These calculated values have been blurred a little, so none is exact

| Formula | Space group | System | Functional | Transition level above valence band (-1/-2) [eV] |
|---|---|---|---|---|
| HfZrO4 | Pc | single W atom replacing Hf directly beside the Y-on-Hf substitution, an ordered alloy | approximate HSE06 | 4.6 |